# ML estimates (not first-principles results)

Q: What does ML-r2SCAN with HSE06 band edges give for Au2Ga on AlN(000-1) (remark: this method failed a lab check)?
A: The Φ<sub>Bp</sub> is 2.53 eV.

Q: What does ML-r²SCAN give for Sr<sub>8</sub>Mg<sub>2</sub>In intermetallic (space group Imm2, no. 44)?
A: The ratio of bulk to shear moduli (K/G) is 1.94.

Q: What does ML-r²SCAN give for AcAgHg intermetallic (space group Pnma, no. 62)?
A: The vibrational free energy at 50 K is 10.4 meV per atom.

Q: What does ML-r2SCAN+rVV10 with HSE06 band edges give for a beryllium-site vacancy (V<sub>Be</sub>) in Ca<sub>2</sub>Be<sub>3</sub>Zn<sub>5</sub>Te<sub>4</sub>Se<sub>6</sub> (space group P1, no. 1) (in the growth that favours it most) (remark: further charges may be stable)?
A: The defect formation energy ΔH<sub>D</sub>,q (q = +2, E<sub>F</sub> = E<sub>V</sub>) is 1.37 eV.

Q: What does ML-r2SCAN+rVV10 give for a rhombohedral Pd<sub>20</sub>Te<sub>7</sub>(01-12)/cubic TiC(100) stack?
A: The Φ(Pd<sub>20</sub>Te<sub>7</sub>) − Φ(TiC) is 0.19 eV.

Task: estimate the ML-r2SCAN+U result for FeS(SH) (space group Pmn2<sub>1</sub>, no. 31) (at 300 K).
Answer: volumetric specific heat at constant volume 2.23 MJ/(m³ K)

Task: estimate the ML-r²SCAN result for a (01-18) slab of Ti<sub>4</sub>Si<sub>3</sub>Hg (space group R-3m, no. 166).
Answer: tensile surface stress τ averaged over in-plane directions 2.17 N/m

Q: What does ML-r²SCAN give for Ca<sub>2</sub>SiGe<sub>3</sub>Pd<sub>10</sub>C (space group Pm, no. 6)?
A: The V/N is 16.2 Å³ per atom.

Q: What does ML-HSE give for a (101) slab of PbAlO<sub>3</sub>Cl (space group Pnma, no. 62) (from the bulk band edges)?
A: The EA is 5.72 eV.

Task: estimate the ML-r²SCAN result for ScAuGa intermetallic (space group P-62m, no. 189).
Answer: reflectance dip wavelength 482 nm

Task: estimate the ML-r²SCAN result for Ti3Rh4Zn (space group P4/mmm).
Answer: E<sub>coh</sub> per atom 5.45 eV atom⁻¹

Q: What does ML-r²SCAN give for Ho<sub>4</sub>NiC<sub>2</sub>N<sub>2</sub> (space group P4/nmm, no. 129)?
A: The V/N is 14.7 Å³ per atom.

Q: What does ML-r²SCAN give for VTeO (space group F-43m, no. 216)?
A: The magnetic moment per atom is 0.412 μB per atom.

Task: estimate the ML-r2SCAN+rVV10 result for Ba2ZnSb4Pd (space group P21/m).
Answer: atomization energy per atom with SOC 3.49 eV atom⁻¹

Q: What does ML-r²SCAN give for the silver gold germanide Ag<sub>2</sub>AuGe (space group Pmmn, no. 59)?
A: The E<sub>coh</sub> per atom is 3.15 eV atom⁻¹.

Task: estimate the ML-r2SCAN+rVV10 result for the lanthanum gold silicide LaAu<sub>3</sub>Si<sub>2</sub> (space group C2/m, no. 12).
Answer: second-order elastic constant C<sub>44</sub> 43.1 GPa